1. fcc gold(111)/monoclinic InGa3N4(010) [wurtzite (11-20)], lattice match 2: ML-r²SCAN+rVV10 (remark: this method failed a lab check) work of separation 1.5 J/m²
2. Cmcm YGe(111) on Pm-3m YB6(110), fit 4: ML-r²SCAN+rVV10 (remark: this method failed a lab check) work of separation 2.4 J/m²